Estimated by a model fitted to DFT

crystal, theory, work of separation (WoS) [J/m2]
tetragonal Ta5Ge3(110) on a hexagonal Pd2Ge(11-21) substrate, estimated r2SCAN+rVV10, 3.72
P63/mmc Lu(0001) on Pm-3m Ni3Si(111), estimated r2SCAN+rVV10, 3.99